Properties predicted by machine learning for known or invented materials:

Calculations on zinc manganese tantalum oxide (Zn2MnTaO6) (space group P1) (T = 300 K) with ML-r2SCAN+U yield a volumetric heat capacity at constant volume of 3.01 MJ/(m³ K). With ML-r2SCAN+U, we obtain for MgO4PSc (space group C2/c) (T = 300 K) a volumetric heat capacity at constant volume of 2.40 MJ/(m³ K). With ML-r2SCAN+rVV10, we obtain for barium calcium gallium phosphide (Ba2CaGa2P4) (space group C2/m) (T = 300 K) a volumetric heat capacity at constant volume of 1.55 MJ/(m³ K). Calculations on potassium holmium bromide (K3Ho2Br9) (space group R-3c) (T = 300 K) with ML-r2SCAN+rVV10 yield a volumetric heat capacity at constant volume of 1.22 MJ/(m³ K). With ML-r2SCAN meta-GGA, we obtain for AmC3K3O9 (space group Ama2) (T = 300 K) a volumetric heat capacity at constant volume of 1.96 MJ/(m³ K). With ML-r2SCAN meta-GGA, we obtain for F7SiSm (space group P21) (T = 300 K) a volumetric heat capacity at constant volume of 2.45 MJ/(m³ K). With ML-r2SCAN meta-GGA, we obtain for strontium scandium aluminum sulfide (Sr2ScAlS5) (space group Cmc21) (T = 300 K) a volumetric heat capacity at constant volume of 1.63 MJ/(m³ K). With ML-r2SCAN+rVV10, we obtain for ordered Ba0.4Sr0.2Ca0.4Te (space group P21/c) (T = 300 K) a volumetric heat capacity at constant volume of 1.09 MJ/(m³ K). Calculations on gadolinium cobalt chloride (Gd7CoCl12) (space group P1) (T = 300 K) with ML-r2SCAN+rVV10 yield a volumetric heat capacity at constant volume of 1.47 MJ/(m³ K). With ML-r2SCAN meta-GGA, we obtain for Cd4H9Hg2I3 (space group P3m1) (T = 300 K) a volumetric heat capacity at constant volume of 1.37 MJ/(m³ K). Calculations on cadmium bismuth oxide (Cd2Bi2O5) (space group P21/m) (T = 300 K) with ML-r2SCAN meta-GGA yield a volumetric heat capacity at constant volume of 2.13 MJ/(m³ K). With ML-r2SCAN meta-GGA, we obtain for GeO8Te3 (space group R-3m) (T = 300 K) a volumetric heat capacity at constant volume of 2.24 MJ/(m³ K). With ML-r2SCAN+rVV10, we obtain for NaCdAlTe3 (space group Cm) (at 300 K) a volumetric heat capacity at constant volume of 1.17 MJ/(m³ K). Calculations on LaLuO2(CN2) (space group P3m1) (at 300 K) with ML-r2SCAN meta-GGA yield a volumetric heat capacity at constant volume of 2.05 MJ/(m³ K). With ML-r2SCAN meta-GGA, we obtain for BeGe2N4O2Sr3 (space group I-4m2) (T = 300 K) a volumetric heat capacity at constant volume of 2.34 MJ/(m³ K). Calculations on Li3YB2N4 (space group P-3m1) (at 300 K) with ML-r2SCAN meta-GGA yield a volumetric heat capacity at constant volume of 2.49 MJ/(m³ K). Calculations on barium strontium hafnium oxide (Ba3SrHf4O11) (space group C2) (T = 300 K) with ML-r2SCAN meta-GGA yield a volumetric heat capacity at constant volume of 2.37 MJ/(m³ K). Calculations on LiSrS4 (space group P2/c) (at 300 K) with ML-r2SCAN meta-GGA yield a volumetric heat capacity at constant volume of 1.67 MJ/(m³ K). Calculations on CaB12H12 (space group C2/c) (at 300 K) with ML-r2SCAN meta-GGA yield a volumetric heat capacity at constant volume of 1.72 MJ/(m³ K). Calculations on cadmium manganese oxide (Cd2MnO3) (space group C2/c) (T = 300 K) with ML-r2SCAN+U yield a volumetric heat capacity at constant volume of 2.82 MJ/(m³ K). Calculations on Ag2Al2Te3Se (space group C2) (at 300 K) with ML-r2SCAN+rVV10 yield a volumetric heat capacity at constant volume of 1.36 MJ/(m³ K). With ML-r2SCAN meta-GGA, we obtain for Cu3Ge12Ho6Li6O4S36 (space group P-1) (T = 300 K) a volumetric heat capacity at constant volume of 1.76 MJ/(m³ K). With ML-r2SCAN+U, we obtain for strontium cobalt niobium oxide (Sr3CoNb2O9) (space group P-3m1) (T = 300 K) a volumetric heat capacity at constant volume of 2.60 MJ/(m³ K). Calculations on barium strontium bismuth oxide (Ba2SrBi2O6) (space group I4/mmm) (T = 300 K) with ML-r2SCAN meta-GGA yield a volumetric heat capacity at constant volume of 1.95 MJ/(m³ K). Calculations on silver copper aluminum fluoride (AgCuAlF6) (space group C2/c) (T = 300 K) with ML-r2SCAN meta-GGA yield a volumetric heat capacity at constant volume of 2.62 MJ/(m³ K). With ML-r2SCAN+rVV10, we obtain for lead zinc telluride (PbZnTe2) (space group R3m) (T = 300 K) a volumetric heat capacity at constant volume of 1.22 MJ/(m³ K). Calculations on barium lead sulfide (Ba2Pb3S8) (space group C2/m) (T = 300 K) with ML-r2SCAN+rVV10 yield a volumetric heat capacity at constant volume of 1.31 MJ/(m³ K). Calculations on zinc yttrium tin oxide (ZnY2SnO6) (space group R3) (T = 300 K) with ML-r2SCAN meta-GGA yield a volumetric heat capacity at constant volume of 2.56 MJ/(m³ K). With ML-r2SCAN meta-GGA, we obtain for gadolinium copper oxide (GdCuO3) (space group Ama2) (T = 300 K) a volumetric heat capacity at constant volume of 2.61 MJ/(m³ K). With ML-r2SCAN+U, we obtain for CaMn2O3(O2) (space group Pmmn) (at 300 K) a volumetric heat capacity at constant volume of 2.55 MJ/(m³ K). Calculations on InAl4S7 (space group Pmn21) (at 300 K) with ML-r2SCAN meta-GGA yield a volumetric heat capacity at constant volume of 1.44 MJ/(m³ K). With ML-r2SCAN meta-GGA, we obtain for calcium zinc sulfide (Ca2ZnS3) (space group P-3m1) (T = 300 K) a volumetric heat capacity at constant volume of 1.83 MJ/(m³ K).